NbVCr₂Rh₁₂ (space group P-6m2, hexagonal) | ML-DFT-r2SCAN | minimum plasma frequency 3.61 eV